ML-HSE06 predicts that ZnCu3O4 in I4/mmm, no. 139 has an estimated band gap of 2.3 eV. ML-r2SCAN+rVV10 with HSE06 band edges gives P63/mmc C(0001) on I-42d AgAlSe2(110) (remark: this method failed a lab check) an electron barrier of 0.5 eV. ML-r2SCAN+rVV10 predicts that amorphous SiPON (26.9 at.% Si, 11.5 at.% P, 19.7 at.% O and 41.9 at.% N) (remark: a learned potential made the glass) has a Young's modulus of 186 GPa. ML-r2SCAN+rVV10 predicts that amorphous silicon titanium oxide (Si0.55Ti0.45O2) (remark: a learned potential made the glass) has a density of 2.8 g/cm³.